# Surrogate-model predictions for materials that may not exist

ML-HSE06 + SOC gives Ga₀.₄₃₇₅In₀.₅₆₂₅As/Ge on Ge(110) (remark: this method failed a lab check) an electron barrier from the first layer into the second of 0.28 eV.
ML-r2SCAN+rVV10 predicts that a film of LaSe(100) on CaMg₂Bi₂(0001) (remark: this method failed a lab check) has a work of separation of 0.87 J/m².
ML-r²SCAN gives Pd6AgZn5 (Immm) a resistivity at 300 K of 3.77 μΩ cm.
ML-r2SCAN+rVV10 with HSE06 band edges predicts that Cu3Au(111) on ZnGa2O4(001) (spinel structure) has an electron barrier of 1.29 eV.
ML-r2SCAN+rVV10 predicts that amorphous 34HfO₂–31ZrO₂–28CaO–7SiO₂ (mol%) (remark: a learned potential made the glass) has a density of 5.97 g/cm³.
ML-r²SCAN predicts that amorphous 38.9Ta₂O₅–61.1CaO (mol%) (remark: a learned potential made the glass) has a static dielectric constant of 15.6.
ML-r²SCAN predicts that Mg5 Se6 Te3 Zn4 (Pc, monoclinic) (remark: without LO-TO splitting) has a highest zone-center phonon frequency of 297 cm⁻¹.
ML-r2SCAN+U predicts that the cobalt iron oxide CoFeO₂ (Fdd2, orthorhombic) has a formation energy of -1.27 eV per atom.
ML-r2SCAN+rVV10 gives C2 Hf4 Si1 (Cmcm, orthorhombic) a bulk modulus of 189 GPa.
ML-r²SCAN gives a neutral N vacancy in Na2Cu(NO3)4 (P-1) (N-rich) a formation energy of 2.08 eV.
ML-r²SCAN predicts that a neutral C vacancy in Hf3Mg14BC6 (P3m1) (C-rich) has a formation energy of 1.98 eV.
ML-r2SCAN, quasi-harmonic to first order gives intermetallic MnCu₃ (Pm3̄m, cubic) a mean linear thermal expansion at 300 K by r2SCAN of 15.8 10⁻⁶/K.